Estimates for ideal, clean interfaces

When hexagonal LaCu$_2$ (10$\bar{1}$0) grown on orthorhombic LaInO$_3$ (100) is calculated with estimated r2SCAN+rVV10 (remark: this method failed a lab check: work of separation), the work of separation is 2.19 J/m².
When cubic CdSe (110) grown on cubic C (100) is calculated with estimated r2SCAN+rVV10, the work of separation is 2.01 J/m².
We ran estimated r2SCAN+rVV10 on hexagonal Ti (0001) grown on fcc Co (111) and found that its work of separation is 5.24 J/m².
When Ca (001) on Al-terminated AlB$_2$ (0001) is calculated with estimated r2SCAN+rVV10 (remark: this method has passed no lab check, and failed one on pairs that react), the work of separation is 1.4 J/m².
We ran estimated r2SCAN+rVV10 on cubic LuS (100) grown on bcc Ta (100) and found that its work of separation is 2.11 J/m².
When Fm-3m K2PtCl6(110) on F-43m BeTe(110) is calculated with estimated r2SCAN+rVV10, the work of separation is 0.2 J/m².
When Nb (110) on Nb$_2$O$_5$ (100) is calculated with estimated r2SCAN+rVV10 (remark: this method failed a lab check: a work of adhesion's change between two substrates), the work of separation is 3 J/m².
We ran estimated r2SCAN+rVV10 on cubic Yb (110) grown on orthorhombic Ta$_3$N$_5$ (001) (remark: this method failed a lab check: work of separation) and found that its work of separation is 2.58 J/m².
When C15 YNi$_2$ (100) grown on tetragonal Zr$_3$GeO$_8$ (001) is calculated with estimated r2SCAN+rVV10 (remark: this method failed a lab check: work of separation), the work of separation is 2.67 J/m².
When orthorhombic Ta$_5$B$_6$ (010) grown on CsCl-type YbIn (110) is calculated with estimated r2SCAN+rVV10, the work of separation is 3.05 J/m².
We ran estimated r2SCAN+rVV10 on Cu (111) on Ta-terminated Ta$_2$AlC (0001) (remark: this method has passed no lab check, and failed one on pairs that react) and found that its work of separation is 4.36 J/m².
We ran estimated r2SCAN+rVV10 on Pm-3m LaB6(111) on P63/mmc V2AlC(0001) and found that its work of separation is 4.09 J/m².